Approximate values from a learned model for materials that may not exist (not calculations)

ML-DFT-PBEsol run on (001)-oriented HoPr₂Si₂ surface in P4/mbm finished: work function Φ = 2.99 eV
an ML model of the study of a defect (r2SCAN, against HSE06's band edges) run on Cu₂ScSe₂Te₂Y in R3m, Br interstitial (remark: further charges may be stable) finished: E_form (mid-gap Fermi level, growth conditions favoring the defect) = 2.36 eV
ML-DFT-r2SCAN run on Sr3AuSn3 in C2/m finished: elastic shear modulus = 26.8 GPa
ML-DFT-r2SCAN run on (101̄)-oriented Ba₂Co₂O₅ surface in Cc, from the bulk band edges finished: ionisation energy = 4.38 eV
ML-DFT-r2SCAN run on KO₄SrV in Pnma, neutral vanadium-site vacancy, V-rich finished: E_f = 13.09 eV
ML-DFT-HSE06 run on (010)-oriented Cr₄K₂O₁₃ surface in Pc, from the bulk band edges finished: ionisation energy = 8.68 eV
ML-r2SCAN+rVV10 run on Al₃As₁₃B₆Sr₉Te₃ in Pnma (remark: without LO-TO splitting) finished: highest optical phonon frequency at Γ = 853 1/cm
ML-DFT-r2SCAN run on Cr₂Na₂S₆Si in C2/m finished: electron band mass = 2.57 m_e